Surrogate-model predictions

Task: estimate the surrogate r2SCAN result for W_C–V_C pair [+3] in 4H-SiC.
Answer: kinetic barrier to long-range diffusion 5.18 eV